Approximate values: calculated results with some random noise added.

Modelling Al for Si in plane 4 (site 1, with 1 Ge and 3 Si as neighbours) at a contact of amorphous Ti0.50(Si,Ge)0.50 on Si0.5Ge0.5, sample 3 with approximate HSE06 (VASP, unrelaxed), one finds that the ΔΦBn is about 0.71 eV.
Entry for Sb for Si in plane 4 (site 1, with 4 Si as neighbours) at a contact of amorphous Pt0.50Si0.50 on Si, sample 1: approximate HSE06+SOC ΔΦBn = about -1.29 eV.
The approximate r²SCAN (VASP, relaxed) number for the ΔΦBn of Se_Ge at the a-Ti₀.₅₀(Si,Ge)0.50/Si₀.₅Ge₀.₅ interface (layer 1, site 2, neighbors: 3 Ti + 2 Ge + 1 Si, sample 2) is about -0.1 eV.
This section concerns Se substituting for Si in the film (site 8, 6 Ti and 2 Si neighbors) of the amorphous Ti₀.₅₀Si₀.₅₀/Si contact (wide sample 1), whose ΔΦBn in approximate r²SCAN (VASP, relaxed) is about -0.1 eV.
The ΔΦBn obtained with approximate r²SCAN (Ansatz, unrelaxed) for substitutional B on Si site 1 of plane 4, with 4 Si nearest neighbors, in sample 1 of an amorphous Ti₀.₅₀Si₀.₅₀ contact to Si is 0.67 eV.
For P for Si in the film (site 13, with 6 Ti and 1 Si as neighbours) at a contact of amorphous Ti0.50Si0.50 on Si, sample 8, the ΔΦBn expected from approximate r²SCAN (Ansatz, on VASP's structure) is about -0.17 eV.
The approximate r²SCAN (VASP, relaxed) result for the ΔΦBn of B for Si in plane 3 (site 1, with 4 Si as neighbours) at a contact of amorphous Ti0.33Si0.67 on Si, sample 1 is about 0.4 eV.
The approximate HSE06+SOC number for the ΔΦBn of Al_Ge at the a-Ti₀.₃₃(Si,Ge)0.67/Si₀.₅Ge₀.₅ interface (layer 2, site 4, neighbors: 1 Ti + 3 Ge + 1 Si, sample 4) is 0.45 eV.
For the ΔΦBn for P for Ge in plane 3 (site 4, with 3 Ge and 1 Si as neighbours) at a contact of amorphous Ti0.50(Si,Ge)0.50 on Si0.5Ge0.5, sample 4, the approximate r²SCAN (VASP, relaxed, force limit: 0.01) value is about -0.38 eV.
Going by approximate r²SCAN (VASP, unrelaxed), the ΔΦBn for S for Si in the film (site 2, with 3 Ti and 3 Si as neighbours) at a contact of amorphous Ti0.50Si0.50 on Si, wide sample 1 should be 0.0 eV.
